## R-3m Th3N4(01-15) on I4/mcm TlInTe2(110)
ML-r²SCAN+rVV10 with HSE06 band edges results
conduction band step from TlInTe2 to Th3N4: 1.43 eV

## LiOH (001) (P4/nmm) on N (100) (Fd-3m)
ML-r²SCAN+rVV10 with HSE06 band edges results
conduction band step from N to LiOH: 0.34 eV

## MgBe2N2 (0001) (P-3m1) on GaAs (111)A (F-43m), lattice match 3
ML-r²SCAN+rVV10 with HSE06 band edges results
conduction band step from GaAs to MgBe2N2: 2.58 eV

## CuInO2 (11-20) (R-3m) on MgAl2O4 (100) (Fd-3m)
ML-r²SCAN+rVV10 with HSE06 band edges results
conduction band step from MgAl2O4 to CuInO2: -3.02 eV

## TiCoSb (110) (F-43m) on CuInS2 (101) (I-42d)
ML-r²SCAN+rVV10 with HSE06 band edges results
conduction band step from CuInS2 to TiCoSb: 0.42 eV

## BaO (100) (Fm-3m) on AlNbO4 (001) (C2/m)
ML-r²SCAN+rVV10 with HSE06 band edges results
conduction band step from AlNbO4 to BaO: 0.03 eV

## P-3m1 PtS2(0001) on F-43m ZnTe(110)
ML-r²SCAN+rVV10 with HSE06 band edges results
conduction band step from ZnTe to PtS2: -1.27 eV

## Pnma GeS(100) on F-43m AlAs(110)
ML-r²SCAN+rVV10 with HSE06 band edges results
conduction band step from AlAs to GeS: -0.14 eV

## P-6m2 InSe(0001) on I-42d CuInSe2(110)
ML-r²SCAN+rVV10 with HSE06 band edges results
conduction band step from CuInSe2 to InSe: 0.18 eV

## TiO2 (100) (P4_2/mnm) on MgSe (100) (Fm-3m), lattice match 2
ML-r²SCAN+rVV10 with HSE06 band edges results
conduction band step from MgSe to TiO2: -1.67 eV

## Ga2AsP (001) (P-4m2) [zincblende (100)] on HfZrO4 (001) (P-1) [baddeleyite (001)]
ML-r²SCAN+rVV10 with HSE06 band edges results
conduction band step from HfZrO4 to Ga2AsP: -0.01 eV

## BaTiO3 (110) (P4mm) on BeO (10-10) (P6_3mc)
ML-r²SCAN+rVV10 with HSE06 band edges results
conduction band step from BeO to BaTiO3: -5.64 eV

## ZnSe2 (100) (Pa-3) on Ca3WO6 (010) (P2_1/c)
ML-r²SCAN+rVV10 with HSE06 band edges results
conduction band step from Ca3WO6 to ZnSe2: -0.08 eV

## MgGeN2 (010) (Pna2_1) on KYS2 (10-14) (R-3m)
ML-r²SCAN+rVV10 with HSE06 band edges results
conduction band step from KYS2 to MgGeN2: 0.57 eV

## InSb (110) (F-43m) on Bi4O7 (010) (P-1)
ML-r²SCAN+rVV10 with HSE06 band edges results
conduction band step from Bi4O7 to InSb: -0.57 eV

## BiOCl (001) (P4/nmm) on RbDyO2 (0001) (R-3m)
ML-r²SCAN+rVV10 with HSE06 band edges results
remark: 4f levels left out
conduction band step from RbDyO2 to BiOCl: -4.74 eV

## Ba2ZnAs2 (010) (Ibam) on SrO (100) (Fm-3m)
ML-r²SCAN+rVV10 with HSE06 band edges results
conduction band step from SrO to Ba2ZnAs2: -1.21 eV

## CdSe (11-20) (P6_3mc) on C (111) (Fd-3m)
ML-r²SCAN+rVV10 with HSE06 band edges results
conduction band step from C to CdSe: -3.55 eV

## SiC (111)B (F-43m) on Rh2S3 (001) (Pbcn), lattice match 2
ML-r²SCAN+rVV10 with HSE06 band edges results
conduction band step from Rh2S3 to SiC: 0.21 eV

## GeS (100) (Pnma) on Nb2O5 (001) (C2/c)
ML-r²SCAN+rVV10 with HSE06 band edges results
conduction band step from Nb2O5 to GeS: 1.05 eV

## ZnAs (010) (Pbca) on AgLaOS (001) (P4/nmm)
ML-r²SCAN+rVV10 with HSE06 band edges results
conduction band step from AgLaOS to ZnAs: -0.83 eV

## Ba3P2O8 (0001) (R-3m) on As2Te3 (001) (C2/m), lattice match 2
ML-r²SCAN+rVV10 with HSE06 band edges results
conduction band step from As2Te3 to Ba3P2O8: 4.91 eV

## Zn3Mo2O9 (101) (P2_1/m) on Y2O3 (110) (Ia-3)
ML-r²SCAN+rVV10 with HSE06 band edges results
conduction band step from Y2O3 to Zn3Mo2O9: -1.49 eV

## Sr2TiO4 (110) (I4/mmm) on YScO3 (100) (Pnma)
ML-r²SCAN+rVV10 with HSE06 band edges results
conduction band step from YScO3 to Sr2TiO4: -2.63 eV